Ra5Ta4O15 [Cm, no. 8], temp. 300 K; ML-r2SCAN; lattice thermal conductivity without isotope scattering 2.33 W/mK
ScRh/CdZnTe2(110) Schottky contact; ML-r2SCAN; γ_int 0.45 J/m²
amorphous Se0.52As0.41In0.07; ML-r2SCAN (remark: a learned potential made the glass); low-frequency dielectric constant 13.8
Pd2Si/SiGe(100) Schottky contact; ML-r2SCAN; γ_int 0.96 J/m²
DyAlGa4 [Pbam, no. 55], (011) facet; ML-r2SCAN; workfunction 4.07 eV
Rb3TaS4 [Pnma, no. 62]; ML-r2SCAN+rVV10 (remark: without LO-TO splitting); top zone-centre optical mode 451 cm-1
Ra2ZnAmO6 [I4/mmm, no. 139]; ML-r2SCAN; formation energy from the elements -2.47 eV per atom
ZnCo3Fe8O16 [P1, no. 1]; ML-r2SCAN+U; shear modulus of elasticity 71 GPa
ZnSiN2 [P21/c, no. 14]; ML-r2SCAN; ε∞ 4.62
FePt2 [Cmcm, no. 63], (111) facet; ML-r2SCAN+rVV10; surface energy σ 2.36 J/m²
Zn4Br7 [R-3m, no. 166], (10-110) facet; ML-RPBE; DFT (RPBE) adsorption energy for H* 0.91 eV
Al2O3 [R-3c], Mg on Al's site; ML-r2SCAN (remark: further charges may be stable); trap level Et − Ev (0/-) 1.26 eV
Ag3CuRh2O6 [C2/m], neutral Rh vacancy, Rh-rich; ML-r2SCAN; formation energy E_f 2.93 eV
single-layer SnS contacted by IrO2(110); ML-r2SCAN+rVV10; unrelaxed interfacial cleavage energy 2.58 J/m²
amorphous Hf0.56Ti0.31Al0.07Nb0.06O2; ML-r2SCAN+rVV10 (remark: a learned potential made the glass); E_form -3.51 eV per atom
C8H18Cd2Cl4Br2O6 [P21/c, no. 14]; ML-r2SCAN+rVV10; estimated bandgap energy 4.54 eV